Calculated results with some random noise added

According to approximate HSE06, Ge on Al's site in α-Al2O3 (R-3c) (remark: some electrons of Ge_Al(-3) may be the host's own) has a transition level (3-/1-) above Ev of 8.09 eV.
At the approximate HSE06 level, interstitial O in 4H-SiC (P63mc) shows a transition level (2-/0) above Ev of 2.33 eV.
According to approximate HSE06, a Sr dopant on a Hf site paired with a Ti dopant on a Hf site in hafnium(IV) oxide (HfO2) (Pca21, #29) has a triple acceptor level (3-/2-) above Ev of 4.86 eV.
According to approximate HSE06, an Al dopant on a Zr site paired with a N dopant on an O site in monoclinic zirconium(IV) oxide (P21/c, #14) (remark: the host may rearrange around Al_Zr–N_O(0)) has a transition level (0/2+) above Ev of 2.2 eV.